Surrogate-model predictions

ML-predicted r²SCAN+rVV10 gives H-phase Ti2AlN(0001)/trigonal CaO2H2(0001) (remark: this method failed a lab check: work of separation) a work of separation (WoS) of 0.51 J m⁻².

ML-predicted r²SCAN+rVV10 predicts that tetragonal CdAs2(110)/tetragonal Ca4As2O(001) has a work of separation (WoS) of 1.08 J m⁻².

ML-predicted r²SCAN+rVV10 predicts that FeSi-type PdGa(100)/hexagonal Ti2InN(0001) has a work of separation (WoS) of 3.79 J m⁻².

ML-predicted r²SCAN+rVV10 predicts that Pm-3m YZn(110) on Pm-3m KMnF3(100) (remark: this method failed a lab check: work of separation) has a work of separation (WoS) of 2.24 J m⁻².